# Output of a DFT surrogate for materials that may not exist (not first-principles results)

A silicon-on-nitrogen antisite defect (SiN) in Ba4MgSi2N6 in Fddd was studied in ML-hybrid DFT (HSE06) (remark: further charges may be stable), where its transition level ε(0/-1) measured from the VBM equals 1.58 eV.

ScPd6Sn in P4/mmm was studied in ML-DFT (r2SCAN), where its bulk modulus K equals 163 GPa.

the junction between Si0.15625Ge0.84375 and Si0.28125Ge0.65625Sn0.0625 on Ge(110) was studied in ML-HSE06 with spin–orbit coupling (remark: this method failed a lab check), where its ΔEc (Si0.28125Ge0.65625Sn0.0625 relative to Si0.15625Ge0.84375) equals 0.00 eV.

A (11-20) slab of KPrSnTe3 in P3m1 (from the bulk band edges) was studied in ML-r2SCAN+rVV10 (remark: 4f levels left out), where its IP equals 4.42 eV.

The interchange of one Sr atom and one Ni atom in SrNi2P2 in I4/mmm (charge: 0) was studied in ML-DFT (r2SCAN), where its ΔE for site exchange of a nearby atom pair equals 5.45 eV.

A (201) slab of ZrTi2Li3 in C2/m was studied in ML-DFT (r2SCAN), where its work function Φ equals 3.11 eV.

Within ML-HSE06 with spin–orbit coupling, the junction between In0.25Ga0.75As and In0.8125Ga0.1875As on GaAs(110) (remark: this method failed a lab check) is found to have a ΔEc (In0.8125Ga0.1875As relative to In0.25Ga0.75As) of -0.28 eV.

Within ML-r2SCAN with HSE06 band edges, the interface between TaPt3 and InGaP2(001) (remark: this method failed a lab check) is found to have an Ec − EF at the interface of 0.82 eV.

Within ML-r2SCAN+rVV10, Zn3In6Se4S8 in P4mm is found to have an electron band mass of 0.230 m_0.

Within ML-HSE06 with spin–orbit coupling, the junction between MgS0.5625Se0.4375 and Zn0.625Cd0.3125Mg0.0625Se on InP(001) (remark: this method failed a lab check) is found to have a ΔEc (Zn0.625Cd0.3125Mg0.0625Se relative to MgS0.5625Se0.4375) of -0.88 eV.

the junction between β-AlScO3 and β-Al1.5In0.25Ga0.25O3 on β-Ga2O3(−201) was studied in an ML model of a dielectric-dependent hybrid with spin–orbit coupling (remark: this method failed a lab check), where its ΔEc (β-Al1.5In0.25Ga0.25O3 relative to β-AlScO3) equals -0.59 eV.

Within an ML model of the study of a defect (r2SCAN, against HSE06's band edges), a carbon-for-oxygen substitution (CO) in orthorhombic inverse perovskite Ca3GeO in Pnma (remark: further charges may be stable) is found to have a defect formation energy (DFE) with EF at the center of the band gap, under defect-favoring growth conditions of 1.82 eV.

Within ML-hybrid DFT (HSE06), the (102) surface of Al2SbAs in I-42d (from the bulk band edges) is found to have an IP of 5.46 eV.

MnFe15P64 in C2 was studied in ML-DFT (r2SCAN), where its electron band mass equals 4.9 m_0.

Within ML-HSE06 with spin–orbit coupling, the junction between Al0.75Ga0.25As0.25Sb0.75 and Al0.3125Ga0.6875As0.75Sb0.25 on InP(001) (remark: this method failed a lab check) is found to have a ΔEv (Al0.75Ga0.25As0.25Sb0.75 relative to Al0.3125Ga0.6875As0.75Sb0.25) of 0.18 eV.

Within ML-GW (G₀W₀@r2SCAN), NaLaMgTeO6 in P21/m is found to have a predicted electronic band gap of 5.84 eV.

Within ML-r2SCAN with HSE06 band edges, an interstitial lithium atom (Li_i) in palladium monosulfide (PdS) in P4_2/mmc (at the allowed chemical potentials that minimize its formation energy) (remark: further charges may be stable) is found to have a midgap formation energy of 0.14 eV.

La7Se10 in Cc was studied in ML-hybrid DFT (HSE06), where its predicted electronic band gap equals 0.16 eV.

Within ML-DFT (r2SCAN), a neutral Zr vacancy in Zr3YN4 in R-3m (Zr-rich) is found to have an energy of formation of 2.92 eV.

Within ML-DFT (r2SCAN), Li2Ru5GeZn2 in P4/mbm is found to have a bulk modulus K of 163 GPa.

Within ML-r2SCAN with HSE06's shift, amorphous Si72Al18N10 oxide (remark: a learned potential made the glass; this method failed a lab check) is found to have a predicted Tauc optical gap of 6.58 eV.

Within ML-DFT (r2SCAN), N in Mo at 550 K is found to have a GB segregation free energy of -2.17 eV.

Within ML-DFT (r2SCAN), MgMnPtO4 in P4122 (temperature: 300) is found to have a direction-averaged phonon thermal conductivity of the isotopically pure crystal at 300 K from the Boltzmann transport equation with r2SCAN of 19.0 W/(m·K).

ScPO4(100) with a Co(0001) overlayer was studied in ML-r2SCAN+rVV10 with HSE06 band edges, where its Ec − EF at the interface equals 2.21 eV.